formula	space group	functional	long-wavelength limit of the optical refractive index n∞
C6H16I2N2Au	C2/c	ML-r2SCAN+rVV10 shifted to the HSE06 gap	1.95
Ge₁₄H₁₆N₁₀O₈S₂	No. 2	ML-r2SCAN+rVV10 shifted to the HSE06 gap	1.90